Learned estimates of DFT results

ML-r2SCAN+U run on RbRhO2 (No. 2) finished: bulk modulus = 81 GPa
ML-r2SCAN run on NaHoS2 (No. 166) (remark: without LO-TO splitting) finished: top optical phonon = 279 cm⁻¹
ML-r2SCAN+rVV10 run on Y16Ho15HgTe3Se3 (No. 191) finished: shear modulus = 36 GPa
an ML model of a learned potential run on amorphous Se-Sb-As-Si (15 at.% Sb, 13 at.% As and 10 at.% Si, balance Se) finished: density = 4.2 g/cm³
ML-r2SCAN with HSE06's shift run on amorphous Ti57Zr43 oxide (remark: a learned potential made the glass; this method failed a lab check) finished: predicted Tauc gap = 4.2 eV
ML-r2SCAN with HSE06 band edges run on ScCu–Ge(110) interface (remark: this method failed a lab check) finished: electron barrier = 0.4 eV
ML-r2SCAN run on ScRuRhAl (No. 216) finished: predicted band gap = 0.0 eV
ML-HSE06 with spin–orbit coupling run on GaSb0.5As0.5/InP on a (001) AlAs0.375Sb0.625 substrate (remark: this method failed a lab check) finished: hole barrier from the first layer into the second = 0.8 eV